These calculated values have been blurred a little, so none is exact.

With the approximate hybrid DFT (HSE06) functional, the association energy (Sn(In)⁺¹ + V(Ga)⁻² → (Sn(In)–V(Ga))⁻¹, positive = bound) for Sn on the In site neighboring a Ga monovacancy (Sn(In)–V(Ga)) in CuAu-type InGaAs2 (an ordered alloy) (remark: Sn_In–v_Ga can rearrange into a lower defect; v_Ga can rearrange into a lower defect) works out to about 0.54 eV.
Property: association energy (As(N)⁰ + Be(Ga)⁰ → (As(N)–Be(Ga))⁰, positive = bound); system: As on the N site neighboring Be on the Ga site (As(N)–Be(Ga)) in GaN (remark: As_N–Be_Ga can rearrange into a lower defect); approximate DFT (r2SCAN) value: 1.92 eV.
With approximate DFT (r2SCAN), the association energy (N(C)⁺¹ + V(Si)⁻¹ → (N(C)–V(Si))⁰, positive = bound) for N on the C site neighboring a Si monovacancy (N(C)–V(Si)) in 4H-SiC (remark: N_C–v_Si can rearrange into a lower defect; v_Si can rearrange into a lower defect) is about 2.43 eV.
Using approximate hybrid DFT (HSE06), we find that the association energy (F(C)⁰ + V(Si)⁻³ → (F(C)–V(Si))⁻³, positive = bound) for F on the C site neighboring a Si monovacancy (F(C)–V(Si)) in 4H-SiC (#186) (remark: v_Si can rearrange into a lower defect) is about 4.40 eV.
In the case of Si on Al's site next to a vacancy of O in alpha-Al2O3 (R-3c) (remark: Si_Al–v_O can rearrange into a lower defect), the association energy (Si(Al)⁺¹ + V(O)⁺² → (Si(Al)–V(O))⁺³, positive = bound) from approximate hybrid DFT (HSE06) is -1.20 eV.
Approximate hybrid DFT (HSE06) association energy (Fermi energy at the valence band edge, positive = bound) for Hf on Si's site next to interstitial H in alpha-quartz SiO2 (P3221): 0.13 eV.
Here the association energy (Li(Ga)⁻² + O(N)⁺¹ → (Li(Ga)–O(N))⁻¹, positive = bound) for Li on Ga's site next to O on N's site in wurtzite GaN (P63mc) is given by approximate hybrid DFT (HSE06) as 1.6 eV.
Approximate hybrid DFT (HSE06) puts the association energy (F(O)⁺¹ + La(Hf)⁻¹ → (F(O)–La(Hf))⁰, positive = bound) for F on O's site next to La on Hf's site in HfZrO4 (Pc, an ordered alloy) at about 0.3 eV.
For a system consisting of Si on Al's site next to a vacancy of Al in alpha-Al2O3 (R-3c) (remark: Si_Al–v_Al can rearrange into a lower defect; v_Al can rearrange into a lower defect), the approximate hybrid DFT (HSE06) association energy (Fermi energy at mid-gap, positive = bound) is about 1.67 eV.
Based on approximate hybrid DFT (HSE06), the association energy (H(i)⁻¹ + H(i)⁺¹ → (H(i)–H(i))⁰, positive = bound) for interstitial H next to interstitial H in beta-Si3N4 (P63/m) is estimated at about 2.89 eV.
For the association energy (La(Hf)⁻¹ + N(O)⁺³ → (La(Hf)–N(O))⁺², positive = bound) for La on the Hf site neighboring N on the O site (La(Hf)–N(O)) in monoclinic HfO2 (#14) (remark: La_Hf–N_O(+2) has rearranged away from the named sites; the host may rearrange around La_Hf–N_O(+2); the host may rearrange around N_O(+3)), the approximate PBE0 value is 1.39 eV.
